formula; space group; functional; ⟨ωp⟩ [eV]
cubic CoBiAs; P2_13; ML-r²SCAN, from the Fermi surface; 2.3